Crystal	Symmetry	System	Theory	Remark	(+/0) thermodynamic transition level above the valence band edge [eV]
monoclinic CrTe3O12	P21, #4	O(Cr) center	ML-r2SCAN with HSE06 band edges	further charges may be stable	1.58
rhombohedral K3Ag3As2	R-3m, #166	Sr(Ag) center	ML-r2SCAN+rVV10 with HSE06 band edges	further charges may be stable	1.47
cubic BaS	Fm-3m, #225	S(i) center	ML-HSE06	further charges may be stable	0.34
orthorhombic HfS3	Cmcm, #63	Cl(S) center	ML-r2SCAN+rVV10 with HSE06 band edges	further charges may be stable	1.63
MgGa2SiN4	I-42m	Ga on Mg's site	ML-r2SCAN with HSE06 band edges	further charges may be stable	4.17
ZnGaAlSiAs4	P-1	Al vacancy	ML-HSE06	further charges may be stable	0.53
tetragonal SrCaCl2F2	P4/nmm, #129	V(F) center	ML-r2SCAN with HSE06 band edges	further charges may be stable	5.50
trigonal RbSbTeO6	P312, #149	V(Te) center	ML-r2SCAN with HSE06 band edges	further charges may be stable	2.26
monoclinic Li3SbO4	P2/c, #13	C(O) center	ML-r2SCAN with HSE06 band edges	further charges may be stable	2.86
MgSnAs2	I-42d	Zn on Mg's site	ML-HSE06	further charges may be stable	0.01
trigonal Zn2TeSe	P3m1, #156	Hf(Zn) center	ML-r2SCAN+rVV10 with HSE06 band edges	further charges may be stable	1.29
tetragonal Ca2GaPN4	I-4, #82	Ga(i) center	ML-r2SCAN with HSE06 band edges	further charges may be stable	3.49
WOI4	I4	I on O's site	ML-HSE06	further charges may be stable	0.92
tetragonal CaAu2O4	I41/a, #88	F(O) center	ML-HSE06	further charges may be stable	2.05
orthorhombic ScSbO4	Pnc2, #30	Sb(i) center	ML-DD-RSH-CAM	further charges may be stable	5.29
orthorhombic Zn2TaN3	Cmc21, #36	O(N) center	ML-r2SCAN with HSE06 band edges	further charges may be stable	3.19